Estimated by a model fitted to DFT

With estimated HSE06, we obtain for Ca on the Zn site paired with a Ga_Zn substitution in wurtzite ZnO a binding energy (attraction positive) for Ca_Zn(0) + Ga_Zn(+1) → Ca_Zn–Ga_Zn(+1) of 0.05 eV.

Calculations on the P_N-Sn_Si complex in β-Si3N4 with ML-estimated HSE06 yield a E_B (neutral) of 0.18 eV.

With ML-predicted HSE06, we obtain for Hf substituting for Al paired with Sc in place of one Al atom in corundum (Al2O3) (remark: shallow levels aren't counted) a -2/-3 ionization level above the VBM of 7.92 eV.

Calculations on Mg on Si's site next to Sc on Si's site in α-quartz SiO2 with ML-predicted HSE06 yield a neutral-state association energy of 2.72 eV.

With ML-estimated HSE06, we obtain for a Ta_Hf substitution next to an extra, interstitial copper atom in m-HfO2 a binding energy associated with Ta_Hf(0) + Cu_i(+1) → Ta_Hf–Cu_i(+1) of 0.34 eV.

Calculations on a nearest-neighbor pair of a N interstitial and a B vacancy in bulk hexagonal BN with ML-HSE06 yield a binding energy (positive if they attract) (between neutral defects) of 5.01 eV.

With ML-HSE06, we obtain for the Mn interstitial adjacent to interstitial H in monoclinic ZrO2 a binding energy (positive if they attract) (H_i(+1) + Mn_i(0) → H_i–Mn_i(+1)) of 0.28 eV.

With ML-estimated HSE06, we obtain for the Ti_Zn-Ti_Zn pair in zinc-blende ZnSe (space group F-43m) (remark: shallow levels aren't counted) a +1/0 level relative to the VBM of 1.65 eV.

With ML-estimated HSE06, we obtain for an extra F atom between lattice sites adjacent to one N atom in an interstitial position in wurtzite GaN (space group P63mc) a fixed-charge binding energy for F_i(-1) + N_i(+1) → F_i–N_i(0) of 1.08 eV.

Calculations on the nearest-neighbour pair of C occupying one Ga site and the Ge-on-Ga substitution in β-Ga2O3 with ML-estimated HSE06 yield a binding energy of the complex formed via C_Ga(+2) + Ge_Ga(+1) → C_Ga–Ge_Ga(+3) of -0.38 eV.

With estimated HSE06, we obtain for K on the Al site beside a Fe atom occupying an Al site in wurtzite AlN (space group P63mc) a binding energy of the neutral pair of 0.56 eV.

Calculations on diffusing I interstitials carrying total charge -1 in quartz-type GeO2 with surrogate HSE06 yield a kinetic barrier to long-range diffusion of 0.36 eV.

With ML-predicted HSE06, we obtain for the B_Si-P_Ge pair in SiGe, ordered as zinc blende (the real alloy is random) an association energy for B_Si(-1) + P_Ge(+1) → B_Si–P_Ge(0) of 0.3 eV.

With ML-predicted HSE06, we obtain for La on Ti's site next to interstitial Na in anatase TiO2 a binding energy for La_Ti(-1) + Na_i(+1) → La_Ti–Na_i(0) of 0.09 eV.

Calculations on an extra, interstitial fluorine atom beside an Ag_Zr substitution in HfZrO4 (space group Pc) (an ordered alloy) with ML-HSE06 yield a binding energy (attraction positive) for Ag_Zr(0) + F_i(+1) → Ag_Zr–F_i(+1) of 1.13 eV.

Calculations on P(i) with charge 0 in 4H-SiC with ML-r2SCAN yield a hopping barrier for long-range diffusion of 1.36 eV.

Calculations on one Ti atom in place of a host Ga atom next to the Zn-on-Ga substitution in crystalline InGaZnO4, with Ga and Zn ordered in rows with estimated HSE06 yield a neutral complex dissociation energy of 2.87 eV.

With ML-HSE06, we obtain for F substituting for O adjacent to Si on the O sublattice in bixbyite In2O3 (space group Ia-3) a defect-pair binding energy for F_O(+1) + Si_O(+6) → F_O–Si_O(+7) of -1.5 eV.

Calculations on Mo(i) in charge state 0 in AlAs (space group F-43m) (zinc-blende) with surrogate r2SCAN yield a long-range migration barrier of 1.59 eV.

Calculations on O on the Ge site paired with a Ge vacancy carrying total charge -2 in Ge (space group Fd-3m) (diamond-cubic) with surrogate HSE06 yield a long-range migration barrier of 1.34 eV.

Calculations on the As_N-Ge_Si pair in orthorhombic Si2N2O with surrogate HSE06 (remark: shallow levels aren't counted) yield a position of the +2/+1 level above the VBM of 0.3 eV.

Calculations on the B_Sn-C_i pair in rutile SnO2 with estimated HSE06 yield an association energy for B_Sn(-1) + C_i(+4) → B_Sn–C_i(+3) of 4.24 eV.

Calculations on Ag on Sr's site next to Ga on Ti's site in tetragonal SrTiO3 (space group I4/mcm) with ML-predicted HSE06 yield an energy gain upon Ag_Sr(0) + Ga_Ti(-1) → Ag_Sr–Ga_Ti(-1) of 0.06 eV.

With ML-HSE06, we obtain for S replacing an O atom next to Sc at a Hf site in hafnon, HfSiO4 a complex binding energy for total charge +1 of 1.24 eV.

With ML-HSE06, we obtain for a Mg atom occupying a C site paired with a Mn_C substitution in diamond (remark: shallow levels aren't counted) a ε(+2/+1) above the valence band maximum of 0.55 eV.

With surrogate r2SCAN, we obtain for Fe in interstitial configuration with charge +3 in BeO (wurtzite) a rate-limiting migration barrier of 1.6 eV.

Calculations on a pair made of a substitutional vanadium impurity and a lithium interstitial in diamond cubic Si with ML-estimated hybrid DFT (HSE06) yield a binding energy (positive if they attract) (vanadium_Si(0) + Li_i(+1) → vanadium_Si–Li_i(+1)) of 0.27 eV.